formula & symmetry & system & functional & remark & result \\
\hline
Pb₆VO₁₆P₃ & P1 & sulfur at the phosphorus position & an ML model of the study of a defect (r²SCAN, against HSE06's band edges) & further charges may be stable & defect's formation energy in mid-gap, under the growth that favours it 0.73 eV \\
InBe₂Hg₂CuTe₆ & C2 & hydrogen interstitial defect & an ML model of the study of a defect (r²SCAN+rVV10, against HSE06's band edges) & further charges may be stable & defect's formation energy in mid-gap, under the growth that favours it 1.79 eV \\
lead titanium oxide (Pb₅Ti₅O₁₄) & P1 & fluorine at the oxygen position, in the growth regime where the defect forms most readily & ML-r²SCAN with HSE06 band edges & further charges may be stable & formation energy with Fermi level in mid gap 0.86 eV \\
barium calcium telluride (Ba₂CaTe₃) & P3̄m1 & lanthanum at the barium position, in the growth regime where the defect forms most readily & ML-r²SCAN+rVV10 with HSE06 band edges & further charges may be stable & formation energy with Fermi level in mid gap -0.83 eV \\
AgGdOTe & P4/nmm & hydrogen interstitial defect & an ML model of the study of a defect (r²SCAN+rVV10, against HSE06's band edges) & further charges may be stable & defect's formation energy in mid-gap, under the growth that favours it 1.90 eV \\
Cu₄ZnPuRbSbO₉ & Imm2 & oxygen self-interstitial & an ML model of the study of a defect (r²SCAN, against HSE06's band edges) & further charges may be stable & defect's formation energy in mid-gap, under the growth that favours it 1.34 eV \\
CdGeAsP & I2₁2₁2₁ & indium at the cadmium position, in the growth regime where the defect forms most readily & ML-r²SCAN with HSE06 band edges & further charges may be stable & formation energy with Fermi level in mid gap 0.18 eV \\
zirconia & P2₁/c & scandium at the zirconium position & an ML model of the study of a defect (r²SCAN, against HSE06's band edges) & further charges may be stable & defect's formation energy in mid-gap, under the growth that favours it -0.06 eV \\
zinc antimonite & P4₂/mbc & lithium at the zinc position, in the growth regime where the defect forms most readily & ML-r²SCAN with HSE06 band edges & further charges may be stable & formation energy with Fermi level in mid gap 0.66 eV \\
PtNaAsS₂ & P2₁ & oxygen at the sulfur position & an ML model of the study of a defect (r²SCAN, against HSE06's band edges, with one trapped carrier's self-interaction removed) & further charges may be stable & defect's formation energy in mid-gap, under the growth that favours it 0.94 eV \\
strontium zinc oxide & P3₁21 & strontium self-interstitial, in the growth regime where the defect forms most readily & ML-r²SCAN with HSE06 band edges & further charges may be stable & formation energy with Fermi level in mid gap 1.69 eV \\
magnesium calcium cadmium selenide (MgCaCd₂Se₄) & I4̄2m & calcium on the cadmium site, in the growth regime where the defect forms most readily & ML-r²SCAN+rVV10 with HSE06 band edges & further charges may be stable & formation energy with Fermi level in mid gap 0.50 eV \\
GeS3 & P-421m & Ge vacancy, in the growth that favours it most & ML-r²SCAN with HSE06 band edges & further charges may be stable & formation energy with Fermi level in mid gap 1.71 eV \\
SrCaC₂O₆ & Pmc2₁ & lithium at the calcium position, in the growth regime where the defect forms most readily & ML-r²SCAN with HSE06 band edges & further charges may be stable & formation energy with Fermi level in mid gap -0.49 eV \\
lanthanum zirconium oxide (La₄Zr₃O₁₂) & P1 & calcium at the lanthanum position, in the growth regime where the defect forms most readily & ML-r²SCAN with HSE06 band edges & further charges may be stable & formation energy with Fermi level in mid gap -0.30 eV \\
Bi14MoO24 & P1 & interstitial C & an ML model of the study of a defect (r²SCAN, against HSE06's band edges) & further charges may be stable & defect's formation energy in mid-gap, under the growth that favours it 1.08 eV \\
Sb₂Ge₃O₉ & P6₃/m & lead at the antimony position, in the growth regime where the defect forms most readily & ML-r²SCAN with HSE06 band edges & further charges may be stable & formation energy with Fermi level in mid gap 0.76 eV \\
calcium selenogallate & Fddd & samarium at the calcium position, in the growth regime where the defect forms most readily & ML-r²SCAN with HSE06 band edges & further charges may be stable & formation energy with Fermi level in mid gap 0.20 eV \\
ZnAlAsO & R3m & Li on Zn's site, in the growth that favours it most & ML-r²SCAN with HSE06 band edges & further charges may be stable & formation energy with Fermi level in mid gap 0.54 eV \\
sodium hexafluoroscandate & P2₁/c & sulfur at the fluorine position, in the growth regime where the defect forms most readily & ML-r²SCAN with HSE06 band edges & further charges may be stable & formation energy with Fermi level in mid gap 2.10 eV \\
InAsSe₃ & Cmc2₁ & arsenic on the indium site, in the growth regime where the defect forms most readily & ML-r²SCAN+rVV10 with HSE06 band edges & further charges may be stable & formation energy with Fermi level in mid gap 0.02 eV \\
CuInSiS4 & I-4 & Au on Cu's site, in the growth that favours it most & ML-r²SCAN with HSE06 band edges & further charges may be stable & formation energy with Fermi level in mid gap 0.35 eV \\
Ag2HfI2Cl4 & P2/c & P on Cl's site & an ML model of the study of a defect (r²SCAN+rVV10, against HSE06's band edges, with one trapped carrier's self-interaction removed) & further charges may be stable & defect's formation energy in mid-gap, under the growth that favours it 2.14 eV \\
TlScS₂O₈ & P3̄m1 & chlorine at the oxygen position, in the growth regime where the defect forms most readily & ML-r²SCAN with HSE06 band edges & further charges may be stable & formation energy with Fermi level in mid gap 1.88 eV \\